Surrogate-model predictions

ML-estimated r2SCAN+rVV10 predicts that hexagonal close-packed Os(0001) deposited on Cu3Au-type HfIr₃(100) has a work of separation (WoS) of 5.83 J/m².
ML-estimated r2SCAN+rVV10 predicts that orthorhombic Ti₃B₄(001) deposited on orthorhombic NaAlF₄(010) (remark: this method failed a lab check: work of separation) has a work of separation (WoS) of 0.38 J/m².
ML-estimated r2SCAN+rVV10 gives Fe(110) on ZrSiO4(101) (zircon structure) (remark: this method failed a lab check: a work of adhesion's change between two substrates) an interfacial cleavage energy of 1.68 J/m².
ML-estimated r2SCAN+rVV10 predicts that cubic SrTiO₃(110) deposited on α-SrTa₂O₆(100) has a work of separation (WoS) of 2.55 J/m².
ML-estimated r2SCAN+rVV10 gives hexagonal Zr(0001) deposited on WC-type ZrTe(112̄0) a work of separation (WoS) of 2.36 J/m².
ML-estimated r2SCAN+rVV10 gives tetragonal GeO₂(110) deposited on rhombohedral B₆As(101̄1) a work of separation (WoS) of 1.77 J/m².
ML-estimated r2SCAN+rVV10 predicts that tetragonal Nb₃B₂(110) deposited on body-centered cubic Mo(110) has a work of separation (WoS) of 6.63 J/m².
ML-estimated r2SCAN+rVV10 gives scheelite-type CaWO₄(101) deposited on tetragonal SnO₂(110) a work of separation (WoS) of 0.62 J/m².
ML-estimated r2SCAN+rVV10 predicts that Au(111) on a Mo₂N(100) substrate (remark: this method has passed no lab check, and failed one on pairs that react) has an interfacial cleavage energy of 2.65 J/m².
ML-estimated r2SCAN+rVV10 predicts that K(110) on a Li₃PO₄(110) substrate (remark: this method failed a lab check: a work of adhesion's change between two substrates) has an interfacial cleavage energy of 0.39 J/m².
ML-estimated r2SCAN+rVV10 predicts that P42/ncm AuI(001) on R-3m NaLuS2(10-14) has a work of separation (WoS) of 0.24 J/m².
ML-estimated r2SCAN+rVV10 predicts that orthorhombic Cr₃C₂(100) deposited on cubic ScAl₃(100) has a work of separation (WoS) of 4.02 J/m².
ML-estimated r2SCAN+rVV10 gives cubic ScPt(110) deposited on hexagonal LaZn₅(101̄0) a work of separation (WoS) of 2.42 J/m².
ML-estimated r2SCAN+rVV10 predicts that Pm-3m AuZn(111) on Pm-3m TiIr3(100) has a work of separation (WoS) of 3.85 J/m².
ML-estimated r2SCAN+rVV10 predicts that monoclinic NbTe₂(101̄) deposited on orthorhombic SrSn(010) has a work of separation (WoS) of 0.71 J/m².
ML-estimated r2SCAN+rVV10 predicts that orthorhombic NbB(010) deposited on body-centered cubic K(110) has a work of separation (WoS) of 0.75 J/m².